Machine-learning estimates, not calculations

Q: What does ML-r2SCAN+rVV10 give for hexagonal Cr2AlC (0001)/rhombohedral Ga2O3 (0001) (remark: this method failed a lab check: work of separation)?
A: The work of separation is 3 J/m².

Task: estimate the ML-r2SCAN+rVV10 result for B2 ErMg (111)/monoclinic Nb2Se (001).
Answer: work of separation 1.9 J/m²

Task: estimate the ML-r2SCAN+rVV10 result for cubic MgAg (100)/cubic GaP (110) (remark: this method failed a lab check: work of separation).
Answer: work of separation 1.4 J/m²

Task: estimate the ML-r2SCAN+rVV10 result for cementite-type Cr3C (010)/trigonal Ag2BaS2 (0001) (remark: this method failed a lab check: work of separation).
Answer: work of separation 2.4 J/m²

Q: What does ML-r2SCAN+rVV10 give for cubic ZrC (100)/monoclinic Pt6Si5 (001)?
A: The work of separation is 2.6 J/m².

Q: What does ML-r2SCAN+rVV10 give for rhombohedral HgIn (01-12)/cubic ZrC (100)?
A: The work of separation is 1.4 J/m².

Q: What does ML-r2SCAN+rVV10 give for P4/mmm NbRu(111) on Pm-3m PrMg(100)?
A: The work of separation is 3.6 J/m².

Q: What does ML-r2SCAN+rVV10 give for ε-GaSe (0001)/orthorhombic KAs (001)?
A: The work of separation is 0.3 J/m².

Task: estimate the ML-r2SCAN+rVV10 result for L10 NbIr (110)/hexagonal Si3N4 (10-10) (remark: this method failed a lab check: work of separation).
Answer: work of separation 3.5 J/m²

Q: What does ML-r2SCAN+rVV10 give for orthorhombic AlGaN2 (110) [wurtzite (10-10)]/orthorhombic LiC (101)?
A: The work of separation is 1.1 J/m².

Q: What does ML-r2SCAN+rVV10 give for cubic ZrC (100)/D022 NbGa3 (112)?
A: The work of separation is 2.1 J/m².

Task: estimate the ML-r2SCAN+rVV10 result for C15 YPt2 (111)/cubic TiIr3 (100).
Answer: work of separation 4.5 J/m²

Task: estimate the ML-r2SCAN+rVV10 result for fluorite-type HgF2 (110)/monoclinic BaBiO3 (010).
Answer: work of separation 1.3 J/m²

Task: estimate the ML-r2SCAN+rVV10 result for B2 PrMg (111)/trigonal MgI2 (0001) (remark: this method failed a lab check: work of separation).
Answer: work of separation 0.4 J/m²

Q: What does ML-r2SCAN+rVV10 give for tetragonal FePt (001)/delafossite CuCrO2 (1-102) (remark: this method failed a lab check: work of separation)?
A: The work of separation is 2.1 J/m².

Task: estimate the ML-r2SCAN+rVV10 result for orthorhombic GeAsSe (001)/cubic RuGe (100).
Answer: work of separation 1.1 J/m²

Q: What does ML-r2SCAN+rVV10 give for tetragonal TiAl (101)/trigonal Ti6O (10-10)?
A: The work of separation is 3.5 J/m².

Task: estimate the ML-r2SCAN+rVV10 result for body-centered tetragonal In (001)/monoclinic ZrTe3 (10-1).
Answer: work of separation 0.7 J/m²

Q: What does ML-r2SCAN+rVV10 give for fcc Pb (110)/tetragonal Hf3Si2 (100)?
A: The work of separation is 2.1 J/m².

Q: What does ML-r2SCAN+rVV10 give for tetragonal Nb4N5 (001)/monoclinic Pt5Se4 (001)?
A: The work of separation is 1.4 J/m².

Q: What does ML-r2SCAN+rVV10 give for Fm-3m Na2O(111) on R-3m NaInS2(10-11)?
A: The work of separation is 0.5 J/m².

Q: What does ML-r2SCAN+rVV10 give for bcc Ta (110)/cubic AuZn (110)?
A: The work of separation is 3.7 J/m².

Q: What does ML-r2SCAN+rVV10 give for a Cu (111)/Pt-ended delafossite-type PtCoO2 (0001) stack (remark: this method has passed no lab check, and failed one on pairs that react)?
A: The work of separation is 4.9 J/m².

Task: estimate the ML-r2SCAN+rVV10 result for B2 TiRe (100)/hexagonal NbSe2 (0001).
Answer: work of separation 2.8 J/m²